Learned estimates of DFT results for materials that may not exist (not first-principles results).

formula & space group & system & functional & remark & result \\
\hline
Ni(111) on Hf-terminated HfB$_{2}$(0001) (aluminium diboride structure) & - & - & ML-r²SCAN+rVV10 & this method failed a lab check & work of separation 5.37 J/m2 \\
YLuS$_{2}$O$_{8}$ & P2$_{1}$, no. 4 & - & ML-r²SCAN+rVV10 & - & shear elastic modulus 38.5 GPa \\
Ru(0001) on SrSnO$_{3}$(001) (orthorhombic perovskite structure) & - & - & ML-r²SCAN+rVV10 with HSE06 band edges & - & n-SBH 0.33 eV \\
Cu alloyed with Sn (T = 700 K) & - & - & ML-r2SCAN & - & segregation free energy at grain boundaries (ΔF$_{seg}$) -0.61 eV \\
CuInPbSe$_{4}$ & I$\bar{4}$, no. 82 & - & ML-r²SCAN, quasi-harmonic to first order & - & r²SCAN orientation-averaged coefficient of linear thermal expansion at 300 K 11.1 ppm/K \\
Nb$_{2}$OsB$_{2}$ & P4/mnc, no. 128 & (101) facet & an ML model of the study of adsorption in HSE06 (starting from r²SCAN's structures) & - & E$_{ads}$ of OH (HSE06) -1.40 eV \\
non-crystalline Se$_{70}$Sb$_{11}$Ga$_{11}$Ge$_{8}$ & - & - & an ML model of a learned potential & - & density ρ 4.59 g/cm³ \\
KTP-type KSnO(PO$_{4}$) & - & - & ML-r2SCAN & - & CBM effective mass 0.49 m_0 \\
Y$_{2}$Pd & Pnma, no. 62 & - & ML-r2SCAN & - & Drude plasma frequency 2.28 eV \\
K3Pu2Mn3Se6S4 & I-4m2 & - & ML-PBEsol & - & electron-phonon resistivity at 300 K 124 μΩ-cm \\
In$_{x}$Ga$_{1-x}$As (x = 0.375)/AlAs$_{1-x}$Sb$_{x}$ (x = 0.9375) interface on InAs$_{0.625}$P$_{0.375}$(001) & - & - & ML-HSE06+SOC & this method failed a lab check & ΔE$_{v}$ (In$_{0.375}$Ga$_{0.625}$As relative to AlAs$_{0.0625}$Sb$_{0.9375}$) -0.10 eV \\
Ta$_{6}$ScGa$_{2}$ & P$\bar{6}$2m, no. 189 & - & ML-r2SCAN & - & Drude plasma frequency 3.47 eV \\
RhSi in contact with AlGaN$_{2}$(000$\bar{1}$) & - & - & ML-r2SCAN & - & interface energy per unit area 1.68 J/m2 \\
amorphous Ti55Mg45 oxide & - & - & an ML model of a learned potential & - & density ρ 3.96 g/cm³ \\
Si(100)/Ca$_{2}$Si(001) heterointerface & - & - & ML-r²SCAN+rVV10 with HSE06 band edges & - & ΔE$_{v}$ (Si relative to Ca$_{2}$Si) -0.37 eV \\
MgBe$_{3}$Se$_{4}$ & I$\bar{4}$2m, no. 121 & Mg vacancy (V$_{Mg}$), in the growth that favours it most & ML-r²SCAN with HSE06 band edges & further charges may be stable & midgap formation energy 0.64 eV \\
Ga$_{2}$SeS$_{2}$ & I4$_{1}$md, no. 109 & Se vacancy (V$_{Se}$) & ML-DD-RSH-CAM & further charges may be stable & acceptor ionization energy (0/-1) 2.82 eV \\
WSn$_{2}$ & I4/mmm, no. 139 & V$_{Sn}$ migration, path: the easiest & ML-r²SCAN on a learned potential's paths & - & activation energy for migration 0.69 eV \\
Y$_{2}$MgBe$_{2}$Si$_{2}$O$_{10}$ & P2$_{1}$, no. 4 & (20$\bar{1}$) facet & ML-r2SCAN & - & ionisation energy 6.44 eV \\
EuHP$_{4}$O$_{12}$ & P$\bar{1}$, no. 2 & V$_{H}$ migration, ion charge: 3, path: the easiest & ML-r²SCAN on a learned potential's paths & - & activation energy for migration 1.21 eV \\
Mg$_{4}$Rh$_{5}$Zn & P4/mmm, no. 123 & (113) facet & ML-r2SCAN & - & WF 4.17 eV \\
Ag(111) on MgF2(101) (rutile structure) & - & - & ML-r²SCAN+rVV10 & this method failed a lab check & work of separation 0.44 J/m2 \\
Pm$_{7}$Zn$_{2}$InAu$_{26}$ & P$\bar{4}$2m, no. 111 & - & ML-r2SCAN & - & shear elastic modulus 21.8 GPa \\
HfMn$_{2}$Al$_{12}$Zn$_{3}$Ir$_{6}$ & Im$\bar{3}$m, no. 229 & - & ML-r2SCAN & - & Drude plasma frequency 3.17 eV \\